Machine-learning estimates, not calculations

α-quartz SiO2, interstitial N next to interstitial Na by surrogate HSE06 (remark: shallow levels aren't counted) -> location of ε(0/-2) above the valence band edge 7.56 eV